Machine-learning estimates, not calculations

We ran ML-predicted HSE06 on F at an interstitial site directly beside interstitial Cr in c-Si and found that its binding energy of the complex formed via Cr_i(+1) + F_i(-1) → Cr_i–F_i(0) is 1.06 eV.
When a complex of sulfur in place of one oxygen atom and a sodium interstitial in wurtzite ZnO is calculated with surrogate HSE06, the fixed-charge binding energy (q = +1) is 0.11 eV.
We ran surrogate HSE06 on C on P's site next to Cl on P's site in zinc-blende InP and found that its binding energy of the complex formed via C_P(-1) + Cl_P(+2) → C_P–Cl_P(+1) is 0.6 eV.
When a copper interstitial paired with a hydrogen atom at an interstitial site in 2H-MoS2 [P63/mmc] is calculated with estimated HSE06, the binding energy (positive if they attract) (Fermi level at the conduction band's bottom) is 0.92 eV.